ML-r2SCAN gives triclinic CaTi4Ta6O24 (P-1) (remark: without LO-TO splitting) a maximum zone-center phonon frequency (no LO-TO splitting) of 944 cm^-1.
ML-r²SCAN+rVV10 gives V(110) (Im-3m) on top of YB4(100) (P4/mbm) (remark: this method failed a lab check) an ideal work of separation of 3.51 J/m2.
ML-r2SCAN gives HfZrPd2 (Amm2) an ωp of 3.45 eV.
ML-r2SCAN predicts that a dilute Sr solute in Sn (I41/amd) has a solution energy referenced to the solute's elemental chemical potential of -1.18 eV.
ML-r2SCAN predicts that rhombohedral Al5Sc3O12 (R-3) (remark: without LO-TO splitting) has a maximum zone-center phonon frequency (no LO-TO splitting) of 795 cm^-1.
ML-r2SCAN gives tetragonal RhTeBiO6 (P42nm) (temperature: 300) a lattice contribution to the thermal conductivity at 300 K (directional average, single isotope per element, r2SCAN + BTE) of 7.3 W m⁻¹ K⁻¹.
ML-HSE06 + SOC predicts that the InGaAs (In content 25%)/In0.125Al0.625Ga0.25As0.5Sb0.5 heterojunction grown on Ge(110) (remark: this method failed a lab check) has a CBO (In0.125Al0.625Ga0.25As0.5Sb0.5 − In0.25Ga0.75As) of 0.22 eV.
ML-r2SCAN gives crystalline TaSc on top of a-HfO2 (remark: a learned potential made the glass; this method failed a lab check) an effective work function (EWF) of 3.51 eV.
ML-r2SCAN predicts that the (12-1) surface of Mn3FeAs4 (Pm) has a surface formation energy of 0.87 J/m2.
ML-r2SCAN predicts that Ni alloyed with Sr (T = 800 K) has a grain boundary segregation free energy of -2.17 eV.
ML-r²SCAN+rVV10 predicts that HfN(100) (Fm-3m) on top of Dy2O2Te(103) (I4/mmm), coincidence cell 2 (remark: this method failed a lab check) has an ideal work of separation of 1.35 J/m2.
ML-r2SCAN predicts that MoTc2Mg (Fm-3m) has an estimated band gap Eg of 0.00 eV.
ML-r²SCAN+rVV10 with HSE06 band edges gives Ta2O5(100) (C2/c)/CuAlO2(11-20) (P63/mmc) a VBO (Ta2O5 − CuAlO2) of -2.33 eV.
an ML model of the study of adsorption in HSE06 (starting from r²SCAN's structures) gives a (11-20)-oriented rhombohedral Mg5Sc10H2C3 surface (R-3m) a S adsorption energy (HSE06) of -3.68 eV.
ML-HSE06 predicts that triclinic N4H16P2O7 (P-1) has an estimated band gap Eg of 6.77 eV.
ML-r2SCAN gives tetragonal Sr4As2Se (I-42d) an electronic dielectric permittivity εel (r2SCAN meta-GGA) of 7.06.
ML-r²SCAN+rVV10 predicts that monoclinic ZnCsAsTe3 (P21/m) (remark: without LO-TO splitting) has a maximum zone-center phonon frequency (no LO-TO splitting) of 211 cm^-1.
ML-r²SCAN with HSE06's shift gives a-Al0.51Hf0.44Zr0.05O1.75 (remark: a learned potential made the glass; this method failed a lab check) an estimated optical band gap (Tauc) of 5.66 eV.
ML-r²SCAN with hybrid band edges gives amorphous Hf0.7Sc0.3O1.13N0.48 on monolayer MoTe2 (remark: a learned potential made the glass; this method failed a lab check) a CBO (Hf0.7Sc0.3O1.13N0.48 − MoTe2) of 1.62 eV.
ML-r²SCAN with HSE06 band edges gives ScGa2 on BeTe(110) (remark: this method failed a lab check) an electron Schottky barrier of 1.62 eV.
ML-r2SCAN gives cubic OsSr2H6 (Fm-3m) an εs of 9.4.
ML-HSE06 gives a-Si-La-Ti-O-N (cation ratio Si:La:Ti = 50:44:6, N/(N+O) = 0.32) (remark: a learned potential made the glass) an estimated energy gap including band tails of 3.79 eV.
ML-r²SCAN+rVV10 gives ZnS(110) (F-43m) on top of LaNi2(111) (Fd-3m) (remark: this method failed a lab check) an ideal work of separation of 1.92 J/m2.
ML-r2SCAN gives tetragonal RhHf2Si2 (P4/mbm) a shear modulus of elasticity of 111 GPa.
ML-r²SCAN+U and HSE06 gives tetragonal ZnBe3Ca2F12 (P42/mnm) an electronic dielectric constant of 1.94.
ML-HSE06 + SOC gives the In0.5Ga0.5As0.1875P0.375Sb0.4375/GaPSb (Sb content 56.25%) heterojunction grown on GaP(001) (remark: this method failed a lab check) a VBO (In0.5Ga0.5As0.1875P0.375Sb0.4375 − GaP0.4375Sb0.5625) of 0.09 eV.
an ML model of a dielectric-dependent hybrid + SOC predicts that LaGaO3/BaHf0.25Ti0.75O3 on LSAT(001) (remark: this method failed a lab check) has a VBO (LaGaO3 − BaHf0.25Ti0.75O3) of -0.13 eV.
ML-r²SCAN with HSE06's shift predicts that amorphous Sb27Ge9Se34Te30 (remark: a learned potential made the glass; this method failed a lab check) has an estimated optical band gap (Tauc) of 1.01 eV.
ML-r2SCAN predicts that tetragonal AgTi2Sb3 (P-4m2) has a shear modulus of elasticity of 41.6 GPa.
ML-r2SCAN predicts that monoclinic SrCs2F4 (P21/m) has an estimated band gap Eg of 6.40 eV.
ML-r²SCAN+rVV10 predicts that the (010) surface of Tl3AgTe2 (P21/c) has a VBM depth below vacuum of 4.35 eV.
ML-r2SCAN gives monoclinic Cd5Al5Li2 (C2/m) a room-temperature resistivity of 10.8 μΩ cm.